Surrogate-model predictions

When MgTi$_2$O$_5$(110) [Cmcm] covered by Hf$_3$Te$_2$(001) [I4/mmm] is calculated with ML-r²SCAN+rVV10 (remark: this method failed a lab check: work of separation), the interface separation energy is 0.4 J m-2.
When MoSi$_2$(001) [I4/mmm] covered by LaMg$_2$(100) [Fd$\bar{3}$m] is calculated with ML-r²SCAN+rVV10, the interface separation energy is 2.9 J m-2.
We ran ML-r²SCAN+rVV10 on Co(0001) [P6$_3$/mmc] covered by V$_2$AlC(0001) [P6$_3$/mmc] and found that its interface separation energy is 5.3 J m-2.
We ran ML-r²SCAN+rVV10 on FeP$_2$(001) [Pnnm] covered by MoC(10$\bar{1}$1) [P$\bar{6}$m2] (remark: this method failed a lab check: work of separation) and found that its interface separation energy is 3.6 J m-2.
When SrRuO$_3$(010) [Pnma] covered by Pd$_7$Se$_2$(10$\bar{1}$) [P2$_1$/c] is calculated with ML-r²SCAN+rVV10, the interface separation energy is 2 J m-2.
We ran ML-r²SCAN+rVV10 on FeAs$_2$(010) [Pnnm] covered by Si(100) [Fd$\bar{3}$m] and found that its interface separation energy is 2.1 J m-2.
When Pnma BaI2(100) on P4/nmm TmOI(001) is calculated with ML-r²SCAN+rVV10, the interface separation energy is 0.2 J m-2.
We ran ML-r²SCAN+rVV10 on YTaO$_4$(001) [P2/c] covered by CaNb$_2$O$_6$(010) [Pbcn] and found that its interface separation energy is 2.3 J m-2.
When IrP$_3$(100) [Im$\bar{3}$] covered by HfGe$_2$(010) [Cmcm] is calculated with ML-r²SCAN+rVV10 (remark: this method failed a lab check: work of separation), the interface separation energy is 2.5 J m-2.
When WN(0001) [P$\bar{6}$m2] covered by Bi(0001) [R$\bar{3}$m] is calculated with ML-r²SCAN+rVV10, the interface separation energy is 1.5 J m-2.
When Cmcm TiSi2(021) on P63/mmc YSF(10-10) is calculated with ML-r²SCAN+rVV10 (remark: this method failed a lab check: work of separation), the interface separation energy is 0.6 J m-2.
We ran ML-r²SCAN+rVV10 on InGaN$_2$(100) [Pmc2$_1$] [wurtzite (11-20)] covered by Pb$_2$OClF(010) [Cmme] and found that its interface separation energy is 0.8 J m-2.
We ran ML-r²SCAN+rVV10 on CoGa$_3$(100) [P4$_2$/mnm] covered by ZrPtGe(001) [Pnma] and found that its interface separation energy is 2.8 J m-2.
When Cmmm Nb5B6(010) on Fm-3m Li3Sb(100) is calculated with ML-r²SCAN+rVV10 (remark: this method failed a lab check: work of separation), the interface separation energy is 1.9 J m-2.
We ran ML-r²SCAN+rVV10 on Ti$_4$O$_5$(100) [I4/m] covered by PaIr$_3$(100) [Pm$\bar{3}$m] and found that its interface separation energy is 4.1 J m-2.
When P21/m MoTe2(001) on Fm-3m Ni(100) is calculated with ML-r²SCAN+rVV10, the interface separation energy is 1.7 J m-2.